Machine-learning estimates, not calculations

| compound | system | method | remark | result |
|---|---|---|---|---|
| α-quartz SiO2 | F on O's site next to Re on Si's site | surrogate HSE06 | shallow levels aren't counted | ε(0/-1) − E_V 5.71 eV |
| hafnon, HfSiO4 | substitutional Mo on the Hf sublattice next to Na at a Hf site | ML-predicted HSE06 | - | binding energy (attraction positive) for Mo_Hf(+1) + Na_Hf(-3) → Mo_Hf–Na_Hf(-2) 1.07 eV |